* Sr2(SeO4)Cl2 (C2/c): ML-r2SCAN meta-GGA vibrational free energy (200 K) 34.2 meV/atom
* ZnCuRh2 (Fm-3m, no. 225): ML-r2SCAN meta-GGA vibrational free energy (200 K) 9.4 meV/atom
* Cr4Co3FeO12 (Im-3, no. 204): ML-r2SCAN+U vibrational free energy (200 K) 68.5 meV/atom
* SrZnNiF6 (P-31c): ML-r2SCAN+U vibrational free energy (200 K) 29.5 meV/atom